# Neural-network predictions for possibly hypothetical materials

When the junction between AlAs1−xSbx (x = 0.75) and In0.0625Ga0.9375As0.125Sb0.875 on In0.625Al0.375As(001) is calculated with ML-HSE06 with spin–orbit coupling (remark: this method failed a lab check), the CBM of In0.0625Ga0.9375As0.125Sb0.875 relative to AlAs0.25Sb0.75 is -0.22 eV.
We ran ML-DFT-r2SCAN on the (10-11) surface of TmAl2Si2 (P-3m1) and found that its surface energy γ is 0.91 J m-2.
We ran ML-r2SCAN+rVV10 with HSE06 band edges on iron(110) on hafnium oxide (001) (tetragonal zirconia type) and found that its n-SBH is 1.85 eV.
When AsIn3P2Sb3Sc9Te6 (R3m) is calculated with ML-r2SCAN+rVV10, the plasma energy ħω_p is 1.25 eV.
We ran an ML model of a dielectric-dependent hybrid with spin–orbit coupling on the junction between β-Al1.25In0.5Ga0.25O3 and β-Al0.25In0.25Ga1.5O3 on β-Ga2O3(010) (remark: this method failed a lab check) and found that its CBM of β-Al0.25In0.25Ga1.5O3 relative to β-Al1.25In0.5Ga0.25O3 is -0.41 eV.
When an orthorhombic indium monosulfide (100)/rhombohedral alumina(0001) heterostructure is calculated with ML-r2SCAN+rVV10 with HSE06 band edges, the VBM of InS relative to Al2O3 is 0.06 eV.
When amorphous W0.7Al0.15Nb0.15O2.7 is calculated with ML-r2SCAN+rVV10 (remark: a learned potential made the glass), the mass density is 4.88 g/cm³.
When interstitial Y diffusion in O8SiTeVY (Cc) (ion charge: 3, path: the easiest) is calculated with ML-HSE06 on a learned potential's paths, the migration barrier is 1.49 eV.
We ran ML-r2SCAN+rVV10 on amorphous Si0.55Al0.27B0.18OxNy (N/(N+O) = 0.3) (remark: a learned potential made the glass) and found that its elastic modulus (E) is 117 GPa.
We ran ML-DFT-r2SCAN on Ca5Al6Fe4O20 (calcium aluminum iron oxide) (P1) and found that its average electron effective mass is 25.8 mₑ.
When the hafnium disulfide monolayer/copper(100) interface is calculated with ML-r2SCAN+rVV10 with HSE06 band edges (remark: this method failed a lab check), the n-SBH is 0.29 eV.
We ran ML-DD-RSH-CAM on N on Se's site in SiSe2 (Ibam) (remark: further charges may be stable) and found that its charge-state transition level (0/1−) referenced to the VBM is 1.37 eV.
When CaNbVO6 (P-31c) is calculated with ML-DFT-r2SCAN, the εs is 40.8.
When the (001) surface of CaCuO2SY (C2/m) (from the bulk band edges) is calculated with ML-DFT-r2SCAN, the ionization potential is 4.56 eV.
We ran ML-r2SCAN+U on TbIn6FeO12 (terbium indium iron oxide) (Cmc21) and found that its average electron effective mass is 0.29 mₑ.
We ran ML-r2SCAN+rVV10 on amorphous Sb22Ga7Te71 (remark: a learned potential made the glass) and found that its mass density is 5.76 g/cm³.